Compound, Symmetry, Case, Theory, Remark, Result
CdS0.4375Se0.5625/Zn0.125Mg0.875S0.375Te0.625 on ZnTe(001), -, -, ML-HSE06 with spin–orbit coupling, this method failed a lab check, hole barrier from the first layer into the second -0.32 eV
a-Cu40B30N30 (3.254 g/cc), -, -, ML-r²SCAN+rVV10, a learned potential made the glass, Young's modulus 372 GPa
KRbTeSe2, Cmc2_1, -, ML-r²SCAN+rVV10, -, predicted band gap 0.84 eV
Sc4O5, I41/amd, (001) surface, ML-r2SCAN meta-GGA, -, surface energy 1.08 J/m2
Pt2CuH2, I4/mmm, -, ML-r2SCAN meta-GGA, -, predicted band gap 0.00 eV
Ir, Fm-3m, dilute Ru solute, ML-r2SCAN meta-GGA, -, heat of solution from its element -0.16 eV
Al5C3As, P6_3mc, As(Al) defect, ML-DD-RSH-CAM, further charges may be stable, transition level above valence band (0/-1) 1.66 eV
Eu on CdS(0001), -, -, ML-r2SCAN meta-GGA, -, interface energy -5.12 J/m²